Estimated by a model fitted to DFT

Q: What does surrogate r2SCAN+rVV10 give for the calcium fluoride (110)/yttrium chromite (100) interface?
A: The separation work is 1.4 J m⁻².

Q: What does surrogate r2SCAN+rVV10 give for the platinum(111)/YZn(110) interface?
A: The separation work is 4.7 J m⁻².

Task: estimate the surrogate r2SCAN+rVV10 result for I4/mmm NbPd3(112) on Fm-3m CdF2(110) (remark: this method failed a lab check: work of separation).
Answer: separation work 1.8 J m⁻²

Q: What does surrogate r2SCAN+rVV10 give for an antimony(0001)/Ti-terminated titanium diboride (0001) (aluminium diboride structure) stack (remark: this method has passed no lab check, and failed one on pairs that react)?
A: The ideal work of separation (W$_{sep}$) is 2.5 J m⁻².

Task: estimate the surrogate r2SCAN+rVV10 result for a gallium(010)/VSi-terminated trivanadium silicide (001) (A15 structure) stack (remark: this method has passed no lab check, and failed one on pairs that react).
Answer: ideal work of separation (W$_{sep}$) 3 J m⁻²

Task: estimate the surrogate r2SCAN+rVV10 result for Fm-3m TmN(100) on F-43m InSb(100).
Answer: separation work 0.8 J m⁻²

Q: What does surrogate r2SCAN+rVV10 give for Fm-3m Pt(111) on P21/m ZrTe3(001)?
A: The separation work is 1.5 J m⁻².

Task: estimate the surrogate r2SCAN+rVV10 result for the Ti$_6$O(10$\bar{1}$0)/Nb$_3$S$_4$(10$\bar{1}$0) interface.
Answer: separation work 3 J m⁻²

Q: What does surrogate r2SCAN+rVV10 give for the hexagonal cobalt(10$\bar{1}$0)/ThRh$_3$(110) interface?
A: The separation work is 4.4 J m⁻².

Task: estimate the surrogate r2SCAN+rVV10 result for the platinum silicide (101)/tantalum dioxide (110) interface.
Answer: separation work 1.4 J m⁻²

Task: estimate the surrogate r2SCAN+rVV10 result for the YPd$_3$(110)/trigonal silica(01$\bar{1}$1) interface (remark: this method failed a lab check: work of separation).
Answer: separation work 2.2 J m⁻²

Task: estimate the surrogate r2SCAN+rVV10 result for the LaPt$_2$(111)/PaAs(100) interface.
Answer: separation work 2.4 J m⁻²

Task: estimate the surrogate r2SCAN+rVV10 result for the MnIr(110)/ditantalum silicide (211) interface.
Answer: separation work 4.6 J m⁻²

Task: estimate the surrogate r2SCAN+rVV10 result for an yttrium(0001)/B-terminated titanium diboride (0001) (aluminium diboride structure) stack (remark: this method has passed no lab check, and failed one on pairs that react).
Answer: ideal work of separation (W$_{sep}$) 5.2 J m⁻²

Task: estimate the surrogate r2SCAN+rVV10 result for P63/mmc NiSb(10-11) on P4/mbm Mo3B2(100).
Answer: separation work 4.1 J m⁻²

Q: What does surrogate r2SCAN+rVV10 give for a platinum(111)/yttrium fluoride (111) (β-YF3 structure) stack (remark: this method failed a lab check: a work of adhesion's change between two substrates)?
A: The ideal work of separation (W$_{sep}$) is 0.6 J m⁻².

Q: What does surrogate r2SCAN+rVV10 give for the silver cobalt oxide (0001)/tantalum(V) nitride (001) interface?
A: The separation work is 1.9 J m⁻².

Q: What does surrogate r2SCAN+rVV10 give for the Sr$_3$SnO(100)/potassium chloride (100) interface (remark: this method failed a lab check: work of separation)?
A: The separation work is 0.3 J m⁻².

Task: estimate the surrogate r2SCAN+rVV10 result for Pm-3m NbIr3(111) on C2/m Pt3Si(11-1).
Answer: separation work 4.9 J m⁻²

Task: estimate the surrogate r2SCAN+rVV10 result for the bismuth(0001)/molybdenum diphosphide (111) interface.
Answer: separation work 0.8 J m⁻²

Task: estimate the surrogate r2SCAN+rVV10 result for a ruthenium aluminide (110)/alumina(0001) (corundum structure) stack (remark: this method failed a lab check: a work of adhesion's change between two substrates).
Answer: ideal work of separation (W$_{sep}$) 1.4 J m⁻²

Q: What does surrogate r2SCAN+rVV10 give for the bcc tungsten(110)/Cs$_2$PtC$_2$(10$\bar{1}$0) interface (remark: this method failed a lab check: work of separation)?
A: The separation work is 0.6 J m⁻².

Q: What does surrogate r2SCAN+rVV10 give for the titanium aluminide (001)/InGa$_3$N$_4$(010) [wurtzite (11-20)] interface (remark: this method failed a lab check: work of separation)?
A: The separation work is 3.9 J m⁻².

Q: What does surrogate r2SCAN+rVV10 give for P63/mmc AuSn(0001) on P63/mmc WSe2(0001) (remark: this method failed a lab check: work of separation)?
A: The separation work is 0.5 J m⁻².